Y6Si2Se3S in C2/m, (20-1) surface by ML-DFT-r2SCAN => work function φ 3.05 eV
Sr3Ti2O6 in Imm2, (013) surface by ML-DFT-r2SCAN => work function φ 2.54 eV
Ti6Sn2C in P-3m1, (02-21) surface by ML-DFT-r2SCAN => work function φ 3.98 eV
Ru<sub>4</sub>Y<sub>5</sub>Te<sub>5</sub> in P4/n, (001) slab by ML-DFT-r2SCAN => work function φ 3.25 eV
Zr2AlSb3 in Pnma, (101) surface by ML-DFT-PBEsol => work function φ 4.31 eV
La4Rh2Sn in Cc, (13-1) surface by ML-DFT-r2SCAN => work function φ 2.91 eV
Pt3Se3S in R-3m, (10-17) surface by ML-DFT-r2SCAN => work function φ 5.34 eV
IrPt<sub>4</sub>La<sub>3</sub> in R-3m, (01-18) slab by ML-DFT-r2SCAN => work function φ 3.17 eV